Estimates, from a fitted model

# ML-estimated atomic volume [Å³]; ML-estimated melting point T_m [kelvin]
Sr3Nd2MnIn4O14 | 13.39 1905
Bi1 Ge2 K1 P2 S11 | 24.6 922
C1 I2 La2 O2 | 25.3 1408
Ba4 Cl1 Na1 S10 Si3 | 26.1 1367
Sr2ZnGe2S7 | 24.1 1271
Sr$_{0.94}$Ba$_{0.06}$ | 56.0 973
CeRh10P4 | 14.26 1769
Br1 Tc2 | 19.32 1396
Ag1 Cd2 Ga1 Se4 | 26.2 1224
Ag1 Ho1 Te2 | 29.1 1370
TbH$_9$Sr$_{4.9}$Ba$_{0.1}$N$_2$O$_8$ | 12.41 1149
Dy2 Fe1 Si3 | 18.11 1738
I1 Na1 Te3 | 35.5 650
Cs4 F10 O1 Ru2 | 19.53 837
As1 K2 Li3 S11 | 22.9 661
AgH2RuPbO | 13.29 779